compound  symmetry  functional  ε2 at 3 eV excluding the intraband (Drude) term
NdScNi  Pnma  ML-r²SCAN  14.7
In5Ga4  P-43m  ML-r²SCAN  5.98
Y2VRuC  P4/mmm  ML-r²SCAN  12.4
MgAlGa5  P1  ML-r²SCAN  11.2
CaPt8Zr2  C2/m  ML-r²SCAN  16.9
Y3Ni2Ge8  Cmmm  ML-r²SCAN  16.7
CCuIn2  I-4m2  ML-r²SCAN  15.2
Th5RuAg2  Pbam  ML-r²SCAN  11.2
La3AuC  Imma  ML-r²SCAN  8.0
Ca4Co3Cu4IrAu2  P4/mbm  ML-r²SCAN  9.7
Zr3IrCu2Al3  P-62m  ML-r²SCAN  12.4
HfSc3Ti6Sn4Mo2  Pmma  ML-r²SCAN  16.5
GdNi12B6  Fm-3m  ML-r²SCAN  10.4
UNi2Si2  I4/mmm  ML-r²SCAN  10.8
LaAgAuIn  F-43m  ML-r²SCAN  7.20
CrO2Zn  P4/mmm  ML-r²SCAN  1.11
Cu5Zn2Sn  I4/mmm  ML-r²SCAN  10.0
Na2ZrTi5Se10  C2/m  ML-r²SCAN  5.46
Ba7AlBi15Pd4  P63mc  ML-r²SCAN  11.3
VZrPd  Cmcm  ML-r²SCAN  16.5
TiNiAg5Se4  P21/c  ML-r²SCAN  10.4
Mn4GaZnC2  P-6m2  ML-r²SCAN  14.6
YAgPSn  Pmmm  ML-r²SCAN  13.2
Y4GeSe3  I4/mmm  ML-r²SCAN  6.40